Surrogate-model predictions

When a Mg<sub>Hf</sub>-Cu<sub>i</sub> pair in ferroelectric orthorhombic hafnium oxide is calculated with ML-predicted HSE06 hybrid DFT, the binding energy of the complex for neutral defects (> 0 is attractive) is 6.85 eV.
When Ca migration by the interstitial mechanism in SiC (P63mc) (4H, charge +2) is calculated with surrogate r2SCAN meta-GGA, the migration barrier is 2.45 eV.